TaAl3 on Cd2SeTe(001) by ML-r2SCAN -> interface energy 1.1 J/m²